Surrogate-model predictions

{"formula": "iridium", "case": "vacancy-mediated In diffusion on the Ir sublattice", "xc": "ML-DFT-r2SCAN", "migration barrier [eV]": 2.71}
{"formula": "beta-silicon nitride", "case": "complex formed by substitutional I on the N site and a native Si interstitial", "xc": "ML-predicted DFT-HSE06", "E_b ((I_N-Siᵢ)⁰ formed from I_N⁰ + Siᵢ⁰, > 0 is attractive) [eV]": 2.2}